This document contains no calculations or measurements, only machine-learned estimates of what each named method would give. Some random noise has been added.

Surrogate r2SCAN+rVV10 puts the relaxed work of adhesion for the Zn(0001)/B-ended W2B(001) (CuAl2 structure) junction incorporating 4.3 atoms/nm² of S (remark: this method has passed no lab check, and failed one on pairs that react) at about 1.2 J/m2.
System: an interstitial Cu atom directly beside Co at an interstitial site in hafnon, HfSiO4; functional: surrogate HSE06; neutral-state binding energy: 0.70 eV.
Density functional theory with surrogate HSE06 puts the binding energy (separated minus paired, all defects neutral) for a complex of the Al_Ge substitutional defect and the Se-on-Ge substitution at nearest-neighbour separation in Ge (Fd-3m) at about 2.2 eV.
Result for Ta on the Mo sublattice and C at an interstitial site on neighbouring sites in bulk 2H-MoS2 (remark: all defects neutral), surrogate HSE06 level, pairwise binding energy: 1.0 eV.
Method: surrogate r2SCAN+rVV10; property: relaxed work of adhesion; structure: a film of Mo(110) on quartz-type SiO2(0001) with N at a coverage of 0.55 ML at the interface (remark: this method failed a lab check: a work of adhesion's change between two substrates); value: 0.4 J/m².
For a system consisting of the Ta(110)/AlF3(10-10) (rhombohedral trifluoride structure) interface with 5.0e14 H atoms per square centimetre (remark: not checked against measurements), the surrogate r2SCAN relaxed work of separation is 0.74 J/m2.
In the case of the Sr-on-Si substitution adjacent to one Sr atom in place of a host Ge atom in SiGe, ordered as zinc blende (the real alloy is random), the neutral-pair binding energy from surrogate HSE06 is about 2.12 eV.
With exchange and correlation described by surrogate r2SCAN, the dopant segregation energy (positive if the dopant prefers the semiconductor interior to every interface site) for interstitial Pd placed at the La5Si3-on-Ge(111) interface (remark: an idealized interface) is -2.04 eV.
The surrogate r2SCAN functional places the segregation energy (final minus initial energy as the dopant leaves the semiconductor interior for the best interface site) for the Se_Si substitutional defect at an interface site in the NiSi2 (fluorite type)/SiGe(001) stack (remark: an idealized interface) at -0.9 eV.
For a single Mn interstitial at the interface of Ti5Si3 on Ge(110) (remark: an idealized interface), we find the surrogate r2SCAN segregation energy (negative when the best interface site is more stable than a site inside the semiconductor) to be -3.1 eV.
Evaluating the pair stabilization energy (energy saved by combining two neutral defects into a neutral complex) for Ba on the Si sublattice as a nearest neighbour of the Hf_i defect in SiGe (F-43m) with surrogate HSE06 gives about 2.7 eV.
For Bi on a host lattice site adjacent to one C atom in an interstitial position in Ge (remark: all defects neutral), we find the surrogate HSE06 pairwise binding energy to be about 1.1 eV.
In the case of an extra Zr atom between lattice sites attached to a vacancy with three Se on neighbouring lattice sites in Si, the capture energy (drop in energy on adding one neutral interstitial to the neutral cluster) from surrogate HSE06 is 2.4 eV.
Surrogate HSE06 defect-defect binding energy for one Nb atom in place of a host Ge atom as a nearest neighbour of the Mn-on-Si substitution in SiGe (remark: all defects neutral): 2.8 eV.
Here the work of separation (relaxed, with the impurity staying on whichever surface gives the lower energy) for the Cu(111)/MgB2(10-11) (aluminium diboride structure) junction incorporating 13.3 B atoms per square nanometre (remark: not checked against measurements) is given by surrogate r2SCAN as 2.35 J/m2.
Note that the surrogate r2SCAN best-site segregation energy (interface minus semiconductor interior) for an interstitial Mn atom at the boundary between Ge(110) and a film of Ti (remark: an idealized interface) is -2.8 eV.
For the relaxed adhesion energy (work per area to split the interface, minimized over which surface keeps the impurity) of the Tl(0001)/MoSi2(101) (molybdenum disilicide structure) boundary decorated with 8.5e14 atoms/cm² of H (remark: this method has passed no lab check, and failed one on pairs that react), surrogate r2SCAN+rVV10 yields 1.03 J/m2.
If you need the trapping energy (energy released when the neutral cluster binds one more neutral interstitial) for interstitial Pd held at a monovacancy with three Al substituted in its first shell in germanium, surrogate HSE06 gives 3.1 eV.
